Estimates, from a fitted model

Table. ML-estimated band gap [electron-volts].
Li0.1Ni0.9O | 3.8
Cl1 S4 Si1 Tl1 | 2.4
Ca1 O4 Sb2 | 3.3
Cs2TiAg2O4 | 3.0
La5 Mo3 O16 | 3.6
YAl3La4O12 | 6.0
HoAsH5CO7 (space group P-1) | 5.3
CsCa2MnSn2P5 | 1.0
Cs1.6Tl0.4ReBr6 | 1.8
Bi2Te2.5S0.5 | 0.25
Ga4 Ni1 S8 Zn1 | 2.4
DyNb0.5V1.5BiO8 | 2.7
Bi2 Ca6 Cr1 O12 | 2.4
Sc2AsClO4 | 4.0
Ag2Cr0.25Mo0.75I4O14 | 2.7
CuTa0.44Bi0.56S2 | 1.7
Sr0.05Fe0.95ClO | 2.4
Sr3CuSb2O | 0.9
Sb4 Tl3 V1 | 0.17
As1 Cu1 Er2 S7 | 1.8
ZrSe1.92Te0.08 (space group P-3m1) | 1.0
As7 Cd6 | 0.58
Hg3 Na2 O8 Si2 | 3.3
B4 Co3 Fe1 O12 | 2.1
S6H5Li4.7Ag0.3 | 3.1
Be2 Ge1 P4 Si1 | 1.8
RbPb0.9Sn0.1I3 | 1.7
Sr6SbAl3Se12 | 2.3
Cl2 Se1 (space group P6_3/mmc, hexagonal) | 2.7
Pb0.4Ca0.24Ba0.06Sr0.3MoO4 | 3.5
Sr0.25Eu0.75S | 1.9
Hf0.79Ta1.21N3.03O0.12 | 1.7